Surrogate-model predictions

## R-3m Sr3V2O8(0001) on I-42d CuInS2(103)
ML-predicted r2SCAN+rVV10 results
work per unit area to separate the interface into two free surfaces: 0.7 J/m²

## tetragonal Sr2Nb5O9(001) on L12 ThRh3(111)
ML-predicted r2SCAN+rVV10 results
work per unit area to separate the interface into two free surfaces: 1.9 J/m²

## P6/mmm LaZn5(0001) on P42/mnm RuO2(101)
ML-predicted r2SCAN+rVV10 results
work per unit area to separate the interface into two free surfaces: 2.7 J/m²

## P63/mmc WS2(0001) on Pa-3 PtP2(110)
ML-predicted r2SCAN+rVV10 results
work per unit area to separate the interface into two free surfaces: 0.3 J/m²

## tetragonal MnAl(001) on orthorhombic CaTiO3(010)
ML-predicted r2SCAN+rVV10 results
remark: this method failed a lab check: work of separation
work per unit area to separate the interface into two free surfaces: 2.4 J/m²

## monoclinic NiWO4(120) on orthorhombic AlGaN2(100) [wurtzite (11-20)]
ML-predicted r2SCAN+rVV10 results
work per unit area to separate the interface into two free surfaces: 2.4 J/m²

## tetragonal CaHCl(001) on skutterudite IrAs3(100)
ML-predicted r2SCAN+rVV10 results
work per unit area to separate the interface into two free surfaces: 0.2 J/m²

## cubic V3Si(100) on hexagonal CdSe(11-20)
ML-predicted r2SCAN+rVV10 results
remark: this method failed a lab check: work of separation
work per unit area to separate the interface into two free surfaces: 1.9 J/m²

## hexagonal NbSe2(0001) on orthorhombic CaTi2O4(001)
ML-predicted r2SCAN+rVV10 results
work per unit area to separate the interface into two free surfaces: 1.8 J/m²

## Cmcm LaRh(001) on P4/mmm TiAl(101)
ML-predicted r2SCAN+rVV10 results
work per unit area to separate the interface into two free surfaces: 2.6 J/m²

## cubic Si(100) on tetragonal CaMoO4(001)
ML-predicted r2SCAN+rVV10 results
work per unit area to separate the interface into two free surfaces: 1.5 J/m²

## Im-3m Nb(110) on Pm-3m ScPd3(111)
ML-predicted r2SCAN+rVV10 results
work per unit area to separate the interface into two free surfaces: 3.8 J/m²

## ferroelectric orthorhombic HfO2(100) on cubic SrF2(111)
ML-predicted r2SCAN+rVV10 results
work per unit area to separate the interface into two free surfaces: 1.1 J/m²

## trigonal PtSe2(0001) on hexagonal Co(0001)
ML-predicted r2SCAN+rVV10 results
work per unit area to separate the interface into two free surfaces: 1.6 J/m²

## full-Heusler Co2MnSn(100) on cubic LaS(100)
ML-predicted r2SCAN+rVV10 results
work per unit area to separate the interface into two free surfaces: 2.5 J/m²

## Sb(0001)/RuO2(110) (rutile structure)
ML-predicted r2SCAN+rVV10 results
remark: this method has passed no lab check, and failed one on pairs that react
reversible work per unit area to separate the interface into two free surfaces: 1 J/m²

## monoclinic ZrSe3(001) on rhombohedral GeSb2Te4(0001)
ML-predicted r2SCAN+rVV10 results
work per unit area to separate the interface into two free surfaces: 0.3 J/m²

## cubic Ca(110) on Nowotny–Juza LiZnN(110)
ML-predicted r2SCAN+rVV10 results
remark: this method failed a lab check: work of separation
work per unit area to separate the interface into two free surfaces: 1.5 J/m²

## Ce(001)/N-terminated Ti3AlN(111) (antiperovskite structure)
ML-predicted r2SCAN+rVV10 results
remark: this method has passed no lab check, and failed one on pairs that react
reversible work per unit area to separate the interface into two free surfaces: 3 J/m²

## hexagonal Ru(10-11) on ilmenite-type CaSnO3(0001)
ML-predicted r2SCAN+rVV10 results
remark: this method failed a lab check: work of separation
work per unit area to separate the interface into two free surfaces: 1 J/m²

## Rh(111)/Al2SiO5(101) (andalusite structure)
ML-predicted r2SCAN+rVV10 results
remark: this method failed a lab check: a work of adhesion's change between two substrates
reversible work per unit area to separate the interface into two free surfaces: 1 J/m²

## cubic ZnTe(111)A on rhombohedral Bi2Te3(0001)
ML-predicted r2SCAN+rVV10 results
work per unit area to separate the interface into two free surfaces: 0.4 J/m²

## WC-type ZrTe(11-20) on hexagonal Co(0001)
ML-predicted r2SCAN+rVV10 results
work per unit area to separate the interface into two free surfaces: 2.6 J/m²

## cubic InP(110) on cubic Na2Se(110)
ML-predicted r2SCAN+rVV10 results
work per unit area to separate the interface into two free surfaces: 0.5 J/m²

## Im-3m Na(111) on P3121 AlAsO4(0001)
ML-predicted r2SCAN+rVV10 results
remark: this method failed a lab check: work of separation
work per unit area to separate the interface into two free surfaces: 1.9 J/m²

## cubic LaMg(110) on orthorhombic AgCuS(110)
ML-predicted r2SCAN+rVV10 results
remark: this method failed a lab check: work of separation
work per unit area to separate the interface into two free surfaces: 2.2 J/m²

## P63/mcm Y5Si3(0001) on R-3c GaF3(0001)
ML-predicted r2SCAN+rVV10 results
remark: this method failed a lab check: work of separation
work per unit area to separate the interface into two free surfaces: 3.5 J/m²

## cubic Ir(111) on NaCl-type InTe(100)
ML-predicted r2SCAN+rVV10 results
work per unit area to separate the interface into two free surfaces: 2 J/m²

## tetragonal TaRu(110) on hexagonal MoSe2(0001)
ML-predicted r2SCAN+rVV10 results
remark: this method failed a lab check: work of separation
work per unit area to separate the interface into two free surfaces: 1.3 J/m²

## tetragonal Nb5Ge3(110) on cubic SrMg(110)
ML-predicted r2SCAN+rVV10 results
work per unit area to separate the interface into two free surfaces: 2 J/m²

## α-Ti2Se(100) on tetragonal InBi(001)
ML-predicted r2SCAN+rVV10 results
work per unit area to separate the interface into two free surfaces: 1.8 J/m²

## tetragonal CuAl2(110) on cubic BaF2(110)
ML-predicted r2SCAN+rVV10 results
remark: this method failed a lab check: work of separation
work per unit area to separate the interface into two free surfaces: 0.8 J/m²